Machine-learning estimates, not calculations

interface between Sb(0001) and corundum-type In$_{2}$O$_{3}$(11$\bar{2}$0) | ML-estimated r2SCAN+rVV10 (remark: this method failed a lab check: a work of adhesion's change between two substrates) | reversible work per unit area to separate the interface into two free surfaces 0.52 J/m²